NdBi2O4I in P4/mmm | ML-r2SCAN | electronic permittivity 6.06
MnAl12FeNi in Amm2 | ML-r2SCAN | bulk modulus 109 GPa
Si₀.₉₇Al₀.₀₃OxNy glass (N/(N+O) = 0.23) | an ML model of a learned potential | density 2.46 g/cm³
K₂GeF₆ in P3̄m1, no. 164, sulfur on the fluorine site | ML-r2SCAN with HSE06 band edges (remark: further charges may be stable) | transition level above valence band (+1/0) 3.57 eV
Y₃Mn₂PtSn₃ in P6̄2m, no. 189 | ML-r2SCAN | formation energy -0.76 eV per atom
Sr₃Ga₃AsSi₂O₁₄(101̄0) slab in P321, no. 150, from the bulk band edges | ML-HSE06 | ionization potential 8.23 eV
WBe in Pm-3m, (221) surface | ML-r2SCAN | work function 4.65 eV
γ-Ca₂GeO₄, gallium on the germanium site | ML-HSE06 (remark: further charges may be stable) | transition level above valence band (0/-1) 1.45 eV
LiCu3Si in R3m | ML-r2SCAN | shear modulus 47.5 GPa
NaSbW₂O₉ in P1̄, no. 2, nitrogen on the oxygen site | ML-r2SCAN with HSE06 band edges (remark: further charges may be stable) | transition level above valence band (+1/0) 1.35 eV
Sr6Zr12Fe10Ag3N11 in P1 | ML-r2SCAN | formation energy -0.84 eV per atom
corundum-type Mg₄Nb₂O₉, interstitial silicon atom | an ML model of the study of a defect (r2SCAN, against HSE06's band edges) (remark: further charges may be stable) | defect's formation energy in mid-gap, under the growth that favours it 0.04 eV